Values estimated by a neural network for real and hypothetical materials (not first-principles results).

We ran ML-r²SCAN+rVV10 with HSE06 band edges on Cl_Se in Ba3P2Se8 (P2_1/c, #14) (remark: further charges may be stable) and found that its transition level above valence band (0/-1) is 1.1 eV.